Read every value below as a machine-learned estimate of what the stated method would give, not as a calculation or measurement. Some random noise has been added.

The predicted work of separation for the Rh(001)/Sc2O3(110) (bixbyite structure) interface after the addition of S at a dose of 5.9e14 cm^-2 (remark: not checked against measurements), using ML-predicted r2SCAN, is about 0.3 J/m².
The ML-predicted HSE06 result for the neutral binding energy (referenced to the two isolated neutral defects, positive if pairing is favoured) of the Ni_Ge substitutional defect paired with one La atom in place of a host Ge atom at nearest-neighbour distance in SiGe, ordered as zinc blende (the real alloy is random) is 1.3 eV.
For Fe2P-type Pd2Si(10-11) covered first with N at 10.2 atoms per nm² and then with Ir(001) (remark: not checked against measurements), the ML-predicted r2SCAN relaxed interfacial work of separation is 1.3 J/m².
For reference, the ML-predicted r2SCAN relaxed separation work (lower of the values for leaving the impurity on the film or on the substrate) for Pb(001)/RuSi(110) (caesium chloride structure) with H impurities at 1.0e15 cm⁻² between film and substrate (remark: not checked against measurements) is 0.5 J/m2.
Evaluating the segregation energy (energy change on moving the dopant from inside the semiconductor to its most stable interface site) for substitutional Se at the Si(001) face beneath a layer of YPt2 (remark: an idealized interface) with ML-predicted r2SCAN gives -1.5 eV.
The pair binding energy (neutral charge states, negative if unbound) that ML-predicted HSE06 assigns to bixbyite Y2O3 with a single Be atom replacing Y sitting right next to one Te atom in place of a host O atom is 2.9 eV.
With ML-predicted HSE06, the pair binding energy (energy of the isolated neutral defects minus that of the neutral pair) for Ta on a host lattice site adjacent to vanadium at an interstitial site in Ge is 1.79 eV.
